Surrogate-model predictions

zircon, ZrSiO4, Sc on Zr's site next to Ti on Si's site by ML-estimated HSE06 (remark: shallow levels aren't counted) → +1/0 level, VBM-referenced 0.2 eV
B4 ZnO, vacant zinc site beside tellurium replacing an oxygen atom by ML-HSE06 (remark: shallow levels aren't counted) → 0/-1 level relative to the VBM 1.98 eV
zinc-blende GaSb, Lu on Ga's site next to Na on Ga's site by ML-HSE06 (remark: shallow levels aren't counted) → (-1/-2) level measured from the valence band maximum 0.2 eV
3C-SiC (F-43m), N on C's site next to interstitial Be by ML-predicted HSE06 (remark: shallow levels aren't counted) → +3/+1 level relative to the VBM 1.34 eV
argutite (GeO2), vacant Ge site beside a Sr_Ge substitution by ML-predicted HSE06 (remark: shallow levels aren't counted) → E(+2/+1) − E_VBM 0.21 eV
wurtzite AlN (P63mc), nearest-neighbour pair of the Mn_Al substitutional defect and one S atom in place of a host N atom by ML-HSE06 (remark: shallow levels aren't counted) → position of the 0/-1 level above the VBM 5.4 eV
InGaZnO4 (P2/m), complex of Ca replacing an In atom and a Na atom occupying an In site, an ordered alloy by ML-predicted HSE06 (remark: shallow levels aren't counted) → +1/0 level relative to the VBM 0.2 eV
beta-Ga2O3 (C2/m), As substituting for O paired with an extra, interstitial H atom by ML-HSE06 (remark: shallow levels aren't counted) → ε(+4/+2) − E_V 1.35 eV
cubic Sc2O3, As_Sc substitutional defect adjacent to Li substituting for Sc by surrogate HSE06 (remark: shallow levels aren't counted) → (0/-2) level measured from the valence band maximum 3.42 eV
monoclinic ZrO2 (P21/c), interstitial C directly beside Ca substituting for Zr by ML-predicted HSE06 (remark: shallow levels aren't counted) → transition level above valence band (-3/-4) 4.14 eV
monoclinic HfO2 (P21/c), first-neighbour pair formed by a single Re atom replacing Hf and substitutional Mo on the Hf site by ML-estimated HSE06 (remark: shallow levels aren't counted) → (+5/+4) level measured from the valence band maximum 1.43 eV
HfSiO4 (I41/amd), nearest-neighbor pair of lutetium at a hafnium site and boron replacing a silicon atom by estimated HSE06 (remark: shallow levels aren't counted) → transition level for 0/-1 relative to the VBM 1.29 eV